A fitted model's guesses (not calculations).

ordered AgIn0.5Al0.5O2 (P-3m1) was studied in ML-hybrid DFT (HSE06), where its predicted electronic band gap equals 2.06 eV.
Within ML-GW (G0W0 from r2SCAN), Pd2Sr3O5 (Immm) is found to have a predicted electronic band gap of 1.71 eV.